Estimated by a model fitted to DFT

At the ML-r2SCAN level, diffusing Co interstitials in the +1 charge state in ZnSe (zinc-blende) shows a long-range migration barrier of 0.44 eV.